ScZrRuZn (space group P4mm); ML-r2SCAN; lowest bare plasma energy over all polarisations: 3.74 eV
Ni2Ru (space group C2/m); ML-r2SCAN; lowest bare plasma energy over all polarisations: 3.71 eV
La6AuGe2 (space group Immm); ML-r2SCAN; lowest bare plasma energy over all polarisations: 1.33 eV
Hf4AlSnN2 (space group P-6m2); ML-r2SCAN; lowest bare plasma energy over all polarisations: 3.03 eV
Mg5AlSc4 (space group P4/mmm); ML-r2SCAN; lowest bare plasma energy over all polarisations: 2.70 eV
B4Fe8Ir2Li4Mo5 (space group P-4m2, #115); ML-r2SCAN; lowest bare plasma energy over all polarisations: 1.48 eV
Zr6RhPt (space group R-3); ML-r2SCAN; lowest bare plasma energy over all polarisations: 3.33 eV
Mg5Hf3 (space group P4/mmm); ML-r2SCAN; lowest bare plasma energy over all polarisations: 2.88 eV
Al3CdIn12 (space group P4/mmm, #123); ML-r2SCAN; lowest bare plasma energy over all polarisations: 8.21 eV
BiPt8Si2 (space group C2/m, #12); ML-r2SCAN; lowest bare plasma energy over all polarisations: 3.50 eV
Ga2NbPt2Rh (space group P-3m1, #164); ML-r2SCAN; lowest bare plasma energy over all polarisations: 3.99 eV
Ca2Pd3AuAl4 (space group P-4m2); ML-r2SCAN; lowest bare plasma energy over all polarisations: 4.28 eV
Ba2RhPt4Ge3 (space group P-4m2); ML-r2SCAN; lowest bare plasma energy over all polarisations: 2.00 eV
Sr6Ga9Sb15Os2Pd14 (space group I4/mmm); ML-r2SCAN; lowest bare plasma energy over all polarisations: 1.33 eV
Ga4Ir5Sc (space group P4/mmm, #123); ML-r2SCAN; lowest bare plasma energy over all polarisations: 4.20 eV
Al3Ca2Ga2 (space group C2/m, #12); ML-r2SCAN; lowest bare plasma energy over all polarisations: 3.52 eV
MnSn3Ti5 (space group P63/mcm, #193); ML-r2SCAN; lowest bare plasma energy over all polarisations: 1.77 eV
GaPtV6 (space group C2/m, #12); ML-r2SCAN; lowest bare plasma energy over all polarisations: 2.25 eV
CaGa4La2Pt3 (space group P-3m1, #164); ML-r2SCAN; lowest bare plasma energy over all polarisations: 2.74 eV
Fe5Ru6Zn (space group Immm, #71); ML-r2SCAN; lowest bare plasma energy over all polarisations: 2.63 eV
Ni2Y (space group P4/mmm, #123); ML-r2SCAN; lowest bare plasma energy over all polarisations: 2.76 eV
V4TaC2Sb (space group P-6m2); ML-r2SCAN; lowest bare plasma energy over all polarisations: 3.11 eV
As2AuPtSr2 (space group P31m, #157); ML-r2SCAN+rVV10; lowest bare plasma energy over all polarisations: 0.25 eV
MgRhRuZn (space group Pmmm, #47); ML-r2SCAN; lowest bare plasma energy over all polarisations: 4.88 eV
OSn2 (space group Pnnm, #58); ML-r2SCAN; lowest bare plasma energy over all polarisations: 2.19 eV
Ga2Pd7SbY3 (space group C2/m, #12); ML-r2SCAN; lowest bare plasma energy over all polarisations: 2.31 eV
CoPd4Pt (space group C2/m, #12); ML-r2SCAN; lowest bare plasma energy over all polarisations: 4.94 eV
Sc4Ru5Ga (space group P4/mmm); ML-r2SCAN; lowest bare plasma energy over all polarisations: 4.65 eV
La5Ni4Ag (space group P4/mmm); ML-r2SCAN; lowest bare plasma energy over all polarisations: 4.10 eV
YIrAl (space group P-62m); ML-r2SCAN; lowest bare plasma energy over all polarisations: 2.77 eV
In2LaPd (space group Pmmn, #59); ML-r2SCAN; lowest bare plasma energy over all polarisations: 2.72 eV
AgMgPPdSn2 (space group P1, #1); ML-r2SCAN; lowest bare plasma energy over all polarisations: 2.40 eV